formula; symmetry; method; result
orthorhombic DyMgB4; Cmmm; ML-r²SCAN; V/N 10.7 Å³ per atom
triclinic MgGa2GeO6; P-1; ML-r²SCAN; max. polar LO freq. 854 1/cm
tetragonal CrIn3RhAu9; P4/mmm; ML-r²SCAN; Poisson's ratio ν 0.413
tetragonal FeAu2Zn3; P4/mmm; ML-r²SCAN; ε_2^inter(1 eV) 41.6